crystal, symmetry, system, method, percentage of lattice thermal conductivity from wave-like tunnelling
NaCs2B3F12, "P2_1/m, no. 11", absolute temperature 300 K, ML-DFT-r2SCAN, 50.2
MgSnAs2, I-42d, at 300 K, ML-DFT-r2SCAN, 0.8
Mg2ZnGeN2O, P1, at 300 K, ML-DFT-r2SCAN, 2.5
Ga2Ag2O3S, "C2, no. 5", absolute temperature 300 K, ML-DFT-r2SCAN, 28.4
Mg4Te3S, R3m, at 300 K, ML-DFT-r2SCAN, 1.3
AgScSrSe3, "Cmcm, no. 63", absolute temperature 300 K, ML-r²SCAN+rVV10, 17.4
ZnMg2Se2S, "Cc, no. 9", absolute temperature 300 K, ML-r²SCAN+rVV10, 1.1
Be3Sn4Ge3O12Se, P-43n, at 300 K, ML-r²SCAN+U, 12.5
Sr5Ge2N6, "C2/c, no. 15", absolute temperature 300 K, ML-DFT-r2SCAN, 37.6
Mg2MnO4, Cmmm, at 300 K, ML-r²SCAN+U, 1.4
Ra2CuP2O8, "C2/m, no. 12", absolute temperature 300 K, ML-DFT-r2SCAN, 7.0
Mg4TeSe2S, "P-4m2, no. 115", absolute temperature 300 K, ML-r²SCAN+rVV10, 1.1
Sr9Cu2Zn4O14, C2/m, at 300 K, ML-DFT-r2SCAN, 14.1
Ba6YMnB6O18, "P-1, no. 2", absolute temperature 300 K, ML-r²SCAN+U, 18.0
Mo3Mn7Ba3S9O10, "Cmme, no. 67", absolute temperature 300 K, ML-DFT-r2SCAN, 19.3
Ti2MnZnO6, "R3, no. 146", absolute temperature 300 K, ML-r²SCAN+U, 10.8
BeS, "F-43m, no. 216", absolute temperature 300 K, ML-r²SCAN+rVV10, 0.1
NiAs2O6, "R3m, no. 160", absolute temperature 300 K, ML-r²SCAN+U, 1.7
CsCdP3O9, Pnma, at 300 K, ML-DFT-r2SCAN, 41.0
HfK4Te4, "I-42m, no. 121", absolute temperature 300 K, ML-r²SCAN+rVV10, 21.8
Sc2MnMgO6, "R-3, no. 148", absolute temperature 300 K, ML-DFT-r2SCAN, 5.4
HfBa2O4, "I4/mmm, no. 139", absolute temperature 300 K, ML-DFT-r2SCAN, 6.3
Sn2ZnCa4Li2O9, "Pmc2_1, no. 26", absolute temperature 300 K, ML-DFT-r2SCAN, 23.9
YCl3, "P6_3/m, no. 176", absolute temperature 300 K, ML-r²SCAN+rVV10, 8.2
ZnCaRaSb2, "Cmc2_1, no. 36", absolute temperature 300 K, ML-r²SCAN+rVV10, 5.6
AlMgAgSe3, "Cm, no. 8", absolute temperature 300 K, ML-r²SCAN+rVV10, 7.1
Pd2RaO3, "I4_1/amd, no. 141", absolute temperature 300 K, ML-DFT-r2SCAN, 6.5
Ba3La2TeO9, P63mc, at 300 K, ML-DFT-r2SCAN, 43.4
Bi7YS12, "P2_1/m, no. 11", absolute temperature 300 K, ML-r²SCAN+rVV10, 31.4
CaTeSe3, "Pnma, no. 62", absolute temperature 300 K, ML-r²SCAN+rVV10, 15.4
Mg2SnSe4, Pnma, at 300 K, ML-DFT-r2SCAN, 11.5
ZnRb2Se2, "I422, no. 97", absolute temperature 300 K, ML-r²SCAN+rVV10, 11.1